Estimated by a model fitted to DFT

sinoite (Si2N2O), Ni at a site normally held by Si and S occupying one N site on neighbouring sites; ML-predicted HSE06; binding energy (positive if they attract) (Ni_Si(-2) + S_N(-1) → Ni_Si–S_N(-3)): 0.7 eV
ferroelectric orthorhombic HfO2, Fe_Hf-In_Hf pair; ML-estimated HSE06; energy released by the reaction Fe_Hf(-2) + In_Hf(-1) → Fe_Hf–In_Hf(-3): -0.23 eV
monoclinic ZrO2, extra, interstitial oxygen atom beside iron substituting for zirconium; ML-HSE06; binding energy (positive if they attract) (Fermi level at the conduction band's bottom): -0.43 eV
beta-Ga2O3 [C2/m], Ca at a site normally held by Ga paired with Sr occupying one Ga site at nearest-neighbour distance; surrogate HSE06; binding energy evaluated at the conduction band's bottom: -0.37 eV
HfZrO4 [Pc], first-neighbour pair formed by a single Cr interstitial and one Hf atom in place of a host O atom, an ordered alloy; ML-HSE06; complex binding energy, Hf_O(+3) + Cr_i(+1) → Hf_O–Cr_i(+4): 1.02 eV
2H-WSe2, substitutional Nb on the W site adjacent to In on the W sublattice; ML-predicted HSE06 (remark: shallow levels aren't counted); ε(0/-1) referenced to the valence band edge: 0.21 eV
bixbyite In2O3, complex of interstitial Fe and an extra, interstitial H atom; estimated HSE06; energy gain upon Fe_i(+1) + H_i(+1) → Fe_i–H_i(+2): -0.26 eV
cubic Sc2O3, interstitial K as a nearest neighbour of K at an interstitial site; ML-HSE06 (remark: shallow levels aren't counted); thermodynamic charge transition level (+2/0) from the valence band: 5.16 eV
MoS2 [P63/mmc], interstitial Sb diffusion, bulk 2H, charge +3; ML-predicted r2SCAN; kinetic barrier to long-range diffusion: 1.41 eV
alpha-Al2O3, Te substituting for O paired with As occupying one O site at nearest-neighbour distance; estimated HSE06; binding energy (positive if they attract) (As_O(+3) + Te_O(+2) → As_O–Te_O(+5)): 0.3 eV
TiO2, Cl interstitial [+3], anatase; surrogate r2SCAN; long-range migration barrier: 1.44 eV
BN [F-43m], Se migration by the vacancy mechanism, zinc-blende, on N's site, paired with a vacancy of N, charge -2; surrogate HSE06; migration barrier: 7.74 eV
BeO [P63mc], mobile interstitial Zr with charge +2, wurtzite; ML-estimated r2SCAN; diffusion barrier: 1.5 eV
β-Si3N4, complex of Ge replacing a Si atom and a La_Si substitution; ML-HSE06 (remark: shallow levels aren't counted); position of the 0/-1 level above the VBM: 1.34 eV
alpha-quartz SiO2 [P3221], P occupying one O site and substitutional Na on the Si site on neighbouring sites; ML-predicted HSE06; complex binding energy for total charge 0: 6.29 eV
InGaZnO4 [P2/m], Al(i)^+1, ordered crystalline; estimated r2SCAN; migration barrier: 1.32 eV
SnO2 [P42/mnm], As hopping via vacancies, rutile, on Sn's site, paired with a vacancy of Sn, charge -3; estimated r2SCAN; hopping barrier for long-range diffusion: 2.86 eV
rhombohedral YOF, Ti on interstitial sites in charge state +2; ML-estimated r2SCAN; migration enthalpy: 1.59 eV
hexagonal La2O3 [P-3m1, #164], vanadium interstitial paired with a Cr interstitial; ML-estimated HSE06; binding energy (positive if they attract) (between neutral defects): 0.89 eV
2H-WS2 [P63/mmc], 1NN complex of Re occupying one W site with the Y-on-W substitution; ML-predicted HSE06; binding energy (Fermi level at the valence band's top): 0.49 eV
GaN, Ta interstitial in charge state 0, wurtzite; surrogate r2SCAN; migration barrier: 1.33 eV
wurtzite AlN, interstitial lithium paired with an extra, interstitial oxygen atom; surrogate HSE06 (remark: shallow levels aren't counted); thermodynamic +1/-1 level above the valence band: 2.58 eV
silicon, nearest-neighbour pair of an interstitial Li atom and the Cl_i defect; estimated HSE06; binding energy (positive if they attract) (Fermi level at the conduction band's bottom): 0.68 eV
diamond-cubic Ge [Fd-3m], extra, interstitial iron atom paired with interstitial oxygen; ML-predicted HSE06; binding energy, neutral complex from neutral partners: 0.4 eV